Values estimated by a neural network for known or invented materials (not simulated directly)

Crystal  Space group  Method  G-modulus [GPa]
Mg-Cr-Ir-Rh compound Mg₁₀Cr₅Ir₂Rh₃  C2/m, #12  ML-r2SCAN  51
ordered MgTe₀.₂Se₀.₈  I-4m2, #119  ML-r2SCAN  17.2